Surrogate-model predictions

Task: estimate the ML-r2SCAN+rVV10 result for I41/amd Sn(100) on P63/mmc MnBi(10-10).
Answer: work of separation W_sep 0.92 J/m2

Task: estimate the ML-r2SCAN+rVV10 result for NbIr3(100)/Cu2ZnGeSe4(101) (remark: this method failed a lab check: work of separation).
Answer: work of separation W_sep 2.97 J/m2

Task: estimate the ML-r2SCAN+rVV10 result for InGaO3(0001)/MgF2(101).
Answer: work of separation W_sep 0.92 J/m2

Task: estimate the ML-r2SCAN+rVV10 result for Fddd TiSi2(010) on P42/mnm V8N(100).
Answer: work of separation W_sep 4.46 J/m2

Q: What does ML-r2SCAN+rVV10 give for Mo5Si3(101)/Nb3Si2(110)?
A: The work of separation W_sep is 5.09 J/m2.

Task: estimate the ML-r2SCAN+rVV10 result for Ru2B3(10-12)/Ni3S2(10-11).
Answer: work of separation W_sep 2.6 J/m2

Q: What does ML-r2SCAN+rVV10 give for ScAlN2(100) [wurtzite (11-20)]/TiS2(0001)?
A: The work of separation W_sep is 0.95 J/m2.

Task: estimate the ML-r2SCAN+rVV10 result for ZrGe2(021)/Co2MnSi(110).
Answer: work of separation W_sep 2.76 J/m2

Q: What does ML-r2SCAN+rVV10 give for B6P(10-11)/LaYO3(001)?
A: The work of separation W_sep is 2.54 J/m2.

Task: estimate the ML-r2SCAN+rVV10 result for SiS2(010)/SrZnF4(001).
Answer: work of separation W_sep 0.39 J/m2

Q: What does ML-r2SCAN+rVV10 give for In(101)/AuSn(0001)?
A: The work of separation W_sep is 1.91 J/m2.

Q: What does ML-r2SCAN+rVV10 give for P42/mnm TaO2(100) on P3121 GeO2(10-10) (remark: this method failed a lab check: work of separation)?
A: The work of separation W_sep is 2.73 J/m2.

Q: What does ML-r2SCAN+rVV10 give for Pa-3 PdAs2(100) on Pnnm RuP2(101) (remark: this method failed a lab check: work of separation)?
A: The work of separation W_sep is 2.65 J/m2.

Task: estimate the ML-r2SCAN+rVV10 result for Pnma Co2Si(001) on Cmcm HfSi2(001).
Answer: work of separation W_sep 3.74 J/m2

Q: What does ML-r2SCAN+rVV10 give for Cmcm Pd3Te2(010) on P-6m2 WC(10-11)?
A: The work of separation W_sep is 3.13 J/m2.

Task: estimate the ML-r2SCAN+rVV10 result for Fm-3m CoSi2(111) on P-3m1 MgBr2(0001) (remark: this method failed a lab check: work of separation).
Answer: work of separation W_sep 0.32 J/m2

Task: estimate the ML-r2SCAN+rVV10 result for Ti6O(10-10)/FePd(101).
Answer: work of separation W_sep 4.06 J/m2

Task: estimate the ML-r2SCAN+rVV10 result for Pm-3m PrMg(100) on P63/mmc Zn(0001).
Answer: work of separation W_sep 2.09 J/m2

Task: estimate the ML-r2SCAN+rVV10 result for Ba2SnO4(001)/BaZnF4(010).
Answer: work of separation W_sep 0.68 J/m2

Task: estimate the ML-r2SCAN+rVV10 result for Pm-3m ScAl3(100) on P4mm BaTiO3(100) (remark: this method failed a lab check: work of separation).
Answer: work of separation W_sep 2.41 J/m2

Task: estimate the ML-r2SCAN+rVV10 result for Zr3Ge(100)/Ir(100).
Answer: work of separation W_sep 5.59 J/m2

Task: estimate the ML-r2SCAN+rVV10 result for Pm-3m LaPd3(111) on F-43m CuI(110) (remark: this method failed a lab check: work of separation).
Answer: work of separation W_sep 1.26 J/m2

Task: estimate the ML-r2SCAN+rVV10 result for tetragonal HfO2(100)/SrY2O4(001).
Answer: work of separation W_sep 1.99 J/m2

Q: What does ML-r2SCAN+rVV10 give for PdCu3(100)/ZrIr3(100)?
A: The work of separation W_sep is 4.19 J/m2.

Q: What does ML-r2SCAN+rVV10 give for Pt2Ge3(201)/LiZnN(100) (remark: this method failed a lab check: work of separation)?
A: The work of separation W_sep is 1.98 J/m2.

Task: estimate the ML-r2SCAN+rVV10 result for Li3PO4(010) (lithiophosphate type) with a Pt(111) overlayer (remark: this method failed a lab check: a work of adhesion's change between two substrates).
Answer: work of separation W_sep 0.75 J/m2

Q: What does ML-r2SCAN+rVV10 give for SmSF(001)/AuI(001)?
A: The work of separation W_sep is 0.22 J/m2.

Q: What does ML-r2SCAN+rVV10 give for LaZn5(0001)/AgI(110) (remark: this method failed a lab check: work of separation)?
A: The work of separation W_sep is 1.04 J/m2.

Q: What does ML-r2SCAN+rVV10 give for P6322 Ni3N(0001) on Pm-3m LaPb3(111)?
A: The work of separation W_sep is 2.69 J/m2.

Q: What does ML-r2SCAN+rVV10 give for LiZn(111)/Ba3SnO(111)?
A: The work of separation W_sep is 1.04 J/m2.

Task: estimate the ML-r2SCAN+rVV10 result for Nd2O2Se(01-11)/MnSe(100).
Answer: work of separation W_sep 1.02 J/m2

Task: estimate the ML-r2SCAN+rVV10 result for TaNi2(112)/TiN(100).
Answer: work of separation W_sep 2.57 J/m2